Approximate values from a learned model for real and hypothetical materials

ML-r²SCAN and r²SCAN+rVV10 run on K2TeCl6 (space group P21/c) finished: ε_s = 6.8
ML-DFT-r2SCAN run on Sr3NiO4 (space group I-42m, no. 121) finished: ε_s = 15.2
ML-r²SCANh run on TiCo3Sn4O12 (space group R-3, no. 148) finished: ε_s = 15.1
ML-DFT-r2SCAN run on AgCuZnSnSe4 (space group I-4, no. 82) finished: ε_s = 13.9
ML-PBEsol+U run on Sr2Ru2O7 (space group Fd-3m, no. 227) finished: ε_s = 55.8
ML-PBE0 run on Rb2SrP4O12 (space group I-4, no. 82) finished: ε_s = 6.12
ML-r²SCAN and r²SCAN+rVV10 run on ordered NaInSe1.5S0.5 (space group I2_12_12_1, no. 24) finished: ε_s = 8.8
ML-r²SCAN+U, with HSE06's ε∞ run on Na4CoO3 (space group Cc, no. 9) finished: ε_s = 8.3
ML-DFT-r2SCAN run on tantalum(V) oxide (Ta2O5) (space group P31c, no. 159) finished: ε_s = 27.4
ML-PBEsol+U run on Ba2CuO3 (space group Immm, no. 71) finished: ε_s = 19.3
ML-PBE0 run on BTiNbO6 (space group P-31c) finished: ε_s = 59.6
ML-DFT-r2SCAN run on KBe2La3O7 (space group C2/c) finished: ε_s = 23.1
ML-r²SCAN and r²SCAN+rVV10 run on IrSbS4 (space group C2/m) finished: ε_s = 13.5
ML-DFT-r2SCAN run on AgAlSi2O6 (space group C2/c, no. 15) finished: ε_s = 6.30
ML-r²SCAN and r²SCAN+rVV10 run on C6H6ZnBr2Bi2O (space group Pc, no. 7) finished: ε_s = 6.7
ML-DFT-r2SCAN run on K2Se2O7 (space group P-1) finished: ε_s = 6.16